These calculated values have been blurred a little, so none is exact

| compound | space group | system | theory | remark | result |
|---|---|---|---|---|---|
| 2H-MoS2 | P63/mmc | nearest-neighbour pair of the H interstitial and the Se_S substitutional defect | approximate HSE06 | - | neutral-state association energy -0.46 eV |
| h-BN | - | complex of Al at a B site and Al on the B site | approximate HSE06 | Al_B–Al_B(0) has rearranged away from the named sites | binding energy (Fermi level at mid-gap) 0.69 eV |
| cubic CaF2 | - | vacancy on the F site beside a vacancy on the Ca site | approximate HSE06 | the host may rearrange around v_Ca–v_F(+1); the host may rearrange around v_Ca(0) | binding energy (positive if they attract) (v_Ca(0) + v_F(+1) → v_Ca–v_F(+1)) 0.62 eV |
| monoclinic ZrO2 | - | Ge on the Zr sublattice and Sr at a site normally held by Zr on neighbouring sites | approximate HSE06 | the host may rearrange around Ge_Zr–Sr_Zr(+1); a lower state of Ge_Zr–Sr_Zr(+1) may be missing; the host may rearrange around Sr_Zr(+2) | binding energy (positive if they attract) (Fermi level at the host's own trapped hole's level) 0.88 eV |
| zinc-blende InP | F-43m | Si on In's site next to interstitial H | approximate HSE06 | - | complex binding energy for total charge +2 -0.29 eV |
| α-Al2O3 | - | complex of one Si atom in place of a host Al atom and the O_i defect at nearest-neighbour separation | approximate HSE06 | - | binding energy of the +2 complex -0.22 eV |
| 2H-AlN | - | Ge on Al's site next to Zr on Al's site | approximate HSE06 | the host may rearrange around Ge_Al–Zr_Al(-2) | binding energy with the Fermi level at the conduction band's bottom 1.07 eV |
| low quartz (SiO2) | - | nearest-neighbor pair of fluorine on the oxygen site and carbon replacing an oxygen atom | approximate HSE06 | C_O–F_O(0) has rearranged away from the named sites | binding energy (positive if they attract) (C_O(-1) + F_O(+1) → C_O–F_O(0)) 4.43 eV |